Crystal & Functional & Remark & Result \\
\hline
amorphous Al$_{0.63}$Si$_{0.37}$O$_x$N$_y$ (N/(N+O) = 0.28) & ML-HSE06 & a learned potential made the glass & estimated E$_g$ including tail states 4.35 eV \\
amorphous SiO$_2$-La$_2$O$_3$-Al$_2$O$_3$-Ta$_2$O$_5$ (20.7 mol% La$_2$O$_3$, 12.9 mol% Al$_2$O$_3$ and 9.3 mol% Ta$_2$O$_5$, balance SiO$_2$) & ML-r2SCAN & a learned potential made the glass & estimated E$_g$ including tail states 4.29 eV \\
amorphous Sc$_{0.57}$Si$_{0.43}$O$_x$N$_y$ (N/(N+O) = 0.07) & ML-HSE06 & a learned potential made the glass & estimated E$_g$ including tail states 4.82 eV \\
amorphous Ga$_{13}$S$_{81}$Sb$_6$ & ML-r2SCAN+D3 & a learned potential made the glass & estimated band gap (tail states excluded) 1.52 eV \\
amorphous Ge24Te6Se70 & ML-r2SCAN+D3 & a learned potential made the glass & estimated band gap (tail states excluded) 1.69 eV \\
amorphous Ge$_{0.1}$As$_{0.2}$S$_{0.7}$ & ML-r2SCAN+D3 & a learned potential made the glass & estimated band gap (tail states excluded) 2.31 eV \\
amorphous Si18Sb11As3Te68 & ML-HSE06 & a learned potential made the glass & estimated band gap (tail states excluded) 1.52 eV \\
amorphous Ge$_{28}$Se$_{52}$Si$_{20}$ & ML-r2SCAN+D3 & a learned potential made the glass & estimated band gap (tail states excluded) 1.67 eV \\
amorphous As$_{29}$Ge$_6$S$_{37}$Se$_{17}$Si$_{11}$ & ML-r2SCAN+D3 & a learned potential made the glass & estimated band gap (tail states excluded) 2.03 eV \\
amorphous Sr$_{0.8}$Si$_{0.2}$O$_x$N$_y$ (N/(N+O) = 0.21) & ML-HSE06 & a learned potential made the glass & estimated E$_g$ including tail states 2.78 eV \\
amorphous Si$_{0.67}$Sc$_{0.27}$Ti$_{0.06}$O$_x$N$_y$ (N/(N+O) = 0.12) & ML-r2SCAN & a learned potential made the glass & estimated E$_g$ including tail states 2.94 eV \\
amorphous Si$_{0.87}$Mg$_{0.07}$Ti$_{0.06}$O$_{1.93}$ & ML-r2SCAN & a learned potential made the glass & estimated E$_g$ including tail states 3.44 eV \\
amorphous Sb14Te11Se75 & ML-HSE06 & a learned potential made the glass & estimated band gap (tail states excluded) 1.53 eV \\
amorphous Si74Ta14La12 oxide & ML-r2SCAN & a learned potential made the glass & estimated E$_g$ including tail states 4.18 eV \\
amorphous Si$_{0.62}$Sr$_{0.26}$Ta$_{0.12}$O$_x$N$_y$ (N/(N+O) = 0.07) & ML-r2SCAN & a learned potential made the glass & estimated E$_g$ including tail states 3.59 eV \\
amorphous Sc$_2$O$_3$-SiO$_2$-Al$_2$O$_3$-La$_2$O$_3$ (30.8 mol% Sc$_2$O$_3$, 16.9 mol% Al$_2$O$_3$ and 6.2 mol% La$_2$O$_3$, balance SiO$_2$) & ML-HSE06 & a learned potential made the glass & estimated E$_g$ including tail states 5.52 eV \\